Estimates, from a fitted model

Columns: ML-estimated formation enthalpy [eV/atom]; ML-estimated Debye temperature θ_D [kelvin]; ML-estimated atomic volume Ω [Å³]; ML-estimated temperature of fusion [K]; ML-estimated thermal conductivity [W/(m K)]
K₃MoSi₆N₁₁ -1.09, 612, 13.17, 1733, 7.8
K₂GeBr₄ -1.42, 154, 33.8, 646, 0.52
Ni₂₃Ge₆ -0.25, 391, 11.25, 1369, 23
CaSbO₂(PO₃) -2.53, 374, 13.99, 1242, 2.2
P2MoS7 -0.43, 226, 23.5, 839, 4.2
Ga₀.₁₇₈Al₀.₇₁₂B₂ -0.10, 810, 8.74, 1574, 110
S₃Pd -0.23, 237, 20.0, 775, 11
Li₃ErZrF₁₀ -3.81, 429, 11.24, 1060, 2.5
Co₂GeSe₃ -0.38, 253, 18.11, 1101, 2.8
TiCr₃N -0.59, 597, 11.41, 1995, 21
MgSb -0.37, 248, 27.2, 999, 2.9
InBr₀.₀₅Cl₁.₈ -1.18, 149, 28.9, 540, 0.78
Nb₆Al₅ -0.40, 467, 16.58, 2078, 18
Al₁₅Ni₃S₂₂ -1.22, 448, 18.19, 1466, 2.2
Na₅MnO₆ -1.65, 427, 12.28, 1014, 2.7
CsSn₂ -0.31, 137, 41.1, 836, 0.9
Pd4Sr -0.38, 265, 18.46, 1729, 41
SmHg₃ -0.48, 142, 23.4, 1088, 17
Mn₁₅Al₈Si₃B₄ -0.33, 550, 11.89, 1488, 10
K3Ca4GeH6N7 -0.68, 407, 13.76, 950, 2.0
I4/mcm KSn₂Cl₅ -1.40, 174, 28.4, 558, 0.63
Sm₂RuCoO₆ -2.56, 379, 11.79, 1801, 2.6
CsTaSe -0.85, 139, 31.3, 1434, 1.8
NaH₂OF -1.82, 382, 10.34, 574, 3.2